ML-DFT (r2SCAN) gives hexagonal AuBi₂Zr₆ (#189) a plasma frequency of 2.85 eV.
ML-DFT (r2SCAN) gives Ti2In12FePd10Pt5 (Pmmn) (remark: without LO-TO splitting) a top optical phonon of 225 cm⁻¹.